La3PdZn (space group P21/m) | ML-r2SCAN meta-GGA | cohesive energy per atom 3.9 eV atom⁻¹
tetragonal BaLa2S4 (space group No. 122), at 300 K | ML-r2SCAN+rVV10 | percent of heat-carrying phonon scattering due to four-phonon processes 4.7
trigonal TaZn2Ge2 (space group No. 164) | ML-r2SCAN meta-GGA | crystallographic density D_x 8.7 g/cc
tetragonal Si2WGa (space group No. 123) | ML-r2SCAN meta-GGA | interband part of Im ε(ω) at a photon energy of 1.25 eV 13
monoclinic Ba3Sr3Cu12AgAu26 (space group No. 7) | ML-r2SCAN meta-GGA | absorptance averaged over the solar spectrum in the opaque limit 34 %
monoclinic BaCa2Ga2Ge (space group No. 12) | ML-r2SCAN meta-GGA | elastic tensor component C11 66 GPa
rhombohedral Sc2FeP3 (space group No. 166) | ML-r2SCAN meta-GGA | elastic tensor component C33 215 GPa
trigonal Cu2GaYO4 (space group No. 164), neutral vacancy on the O sublattice | ML-r2SCAN meta-GGA | change in net magnetic moment per vacancy 0.00 μ_B
triclinic V3Co4Mo3Ir8 (space group No. 1) | ML-r2SCAN meta-GGA | Young's modulus 373 GPa
InAlN (6.25% In)–AlGaN (68.75% Al) heterointerface, pseudomorphic on ZnO(0001) | ML-HSE06 + spin-orbit coupling | predicted band gap E_g of Al0.6875Ga0.3125N 4.0 eV
triclinic AsSe2S (space group No. 1) | ML-r2SCAN meta-GGA | highest piezoelectric d constant for shear deformation 22 pC/N
orthorhombic MgFe4O10 (space group No. 25) | ML-r2SCAN+U and HSE06 | magnitude of the hydrostatic piezoelectric strain constant 1.3 pC/N
tetragonal Cd4Te3Se (space group No. 115) | ML-HSE06 hybrid DFT | electronic dipole polarizability 42 Å³ per formula unit
orthorhombic Zr3CrFe4 (space group No. 47) | ML-r2SCAN meta-GGA | lowest plasmon energy 16 eV
amorphous Te73Ca27 oxide | ML-r2SCAN with HSE06's shift (remark: a learned potential made the glass; this method failed a lab check) | RI at 633 nm 2.03
tetragonal RaBe2P2 (space group No. 139) | ML-r2SCAN meta-GGA | m_e* along c 0.8 m₀
In2SrS4 (space group Pnma) | ML-r2SCAN meta-GGA | electron polaron mass 0.38 m₀
orthorhombic V2Rh5Pt (space group No. 38) | ML-r2SCAN meta-GGA | elastic tensor component C12 172 GPa
a-SiCaOxNy (Si:Ca = 82:18, O:N = 75:25) | ML-r2SCAN+rVV10 (remark: a learned potential made the glass) | mean cation coordination number 4.3
cubic ZrTiIn2N (space group No. 198) | ML-r2SCAN meta-GGA | cohesive energy per atom 4.8 eV atom⁻¹
rhombohedral Zn2CrP3O8 (space group No. 148), at 300 K | ML-r2SCAN+U | lattice heat diffusivity 1.6 mm²/s
monoclinic SnO(SO4) (space group No. 15) | ML-r2SCAN+U | net magnetization 0.00 Bohr magnetons per atom
Ca2NiIrN2 (space group P42/mnm) | ML-r2SCAN meta-GGA | longitudinal sound velocity 5.5 km/s
TaN(11-20) (P-6m2) on cubic GaSb(100) | ML-r2SCAN+rVV10 | minimum atom–atom distance between film and substrate 2.2 Å